Machine-learning estimates, not calculations

Crystal; Method; Remark; Result
SnO2(100)/Si2N2O(110); ML-predicted r2SCAN+rVV10; -; work of separation (WoS) 2.09 J/m^2
interface between Sn(100) and MgTiO3(10−14) (ilmenite type); ML-predicted r2SCAN+rVV10; this method failed a lab check: a work of adhesion's change between two substrates; interfacial cleavage energy 0.48 J/m^2
interface between Cr(110) and KBr(001) (rock salt type); ML-predicted r2SCAN+rVV10; this method failed a lab check: a work of adhesion's change between two substrates; interfacial cleavage energy 0.33 J/m^2
Ta2N(10-10)/tetragonal YSi2(001); ML-predicted r2SCAN+rVV10; -; work of separation (WoS) 2.97 J/m^2
Fd-3m LuIr2(111) on Fm-3m Rb2Te(111); ML-predicted r2SCAN+rVV10; this method failed a lab check: work of separation; work of separation (WoS) 0.93 J/m^2
TiB2(10-11)/VTc(111); ML-predicted r2SCAN+rVV10; -; work of separation (WoS) 4.18 J/m^2
WSi2(001)/TmMg(100); ML-predicted r2SCAN+rVV10; -; work of separation (WoS) 3.76 J/m^2
KPrO2(10-14)/GdNbO4(010); ML-predicted r2SCAN+rVV10; -; work of separation (WoS) 1.03 J/m^2
interface between Cu3Au(111) and Li-terminated LiAlO2(101) (γ-LiAlO2 type); ML-predicted r2SCAN+rVV10; this method failed a lab check: a work of adhesion's change between two substrates; interfacial cleavage energy 0.64 J/m^2
Pb(111) on Sr-ended SrZrO3(010) (orthorhombic perovskite structure); ML-predicted r2SCAN+rVV10; this method failed a lab check: a work of adhesion's change between two substrates; interfacial cleavage energy 0.61 J/m^2
interface between Ni(111) and YTaO4(−111) (M′-fergusonite type); ML-predicted r2SCAN+rVV10; this method failed a lab check: a work of adhesion's change between two substrates; interfacial cleavage energy 1.29 J/m^2
R-3m SnSb2Te4(0001) on I-42m Cu2ZnGeS4(001); ML-predicted r2SCAN+rVV10; -; work of separation (WoS) 0.44 J/m^2
Fm-3m SrSe(100) on I-42d CuAlS2(110); ML-predicted r2SCAN+rVV10; -; work of separation (WoS) 0.51 J/m^2
I-42d ZnSnP2(110) on F-43m SiGe(110); ML-predicted r2SCAN+rVV10; -; work of separation (WoS) 2.53 J/m^2
Ti(10-10)/V3Si(100); ML-predicted r2SCAN+rVV10; -; work of separation (WoS) 4.89 J/m^2
TaN(10-10) (P-6m2)/RbCl(100); ML-predicted r2SCAN+rVV10; this method failed a lab check: work of separation; work of separation (WoS) 0.26 J/m^2
Pm-3m NdZn(100) on I4/mmm TiAl3(001); ML-predicted r2SCAN+rVV10; -; work of separation (WoS) 3.16 J/m^2
HfN(100)/Zr3GeO8(001); ML-predicted r2SCAN+rVV10; this method failed a lab check: work of separation; work of separation (WoS) 2.57 J/m^2
Ni3Si(100)/NaBr(100); ML-predicted r2SCAN+rVV10; this method failed a lab check: work of separation; work of separation (WoS) 0.63 J/m^2
HfB2(10-11)/SrSn(111); ML-predicted r2SCAN+rVV10; -; work of separation (WoS) 1.73 J/m^2
Fd-3m HfMo2(100) on Fm-3m La(111); ML-predicted r2SCAN+rVV10; -; work of separation (WoS) 3.12 J/m^2
Li3Sb(100)/CeO2(110); ML-predicted r2SCAN+rVV10; -; work of separation (WoS) 1.81 J/m^2
P-62m Pd2Si(0001) on Pm-3m VTc(111); ML-predicted r2SCAN+rVV10; -; work of separation (WoS) 4.02 J/m^2
Mo3Ga(110)/PrCd(111); ML-predicted r2SCAN+rVV10; -; work of separation (WoS) 3.16 J/m^2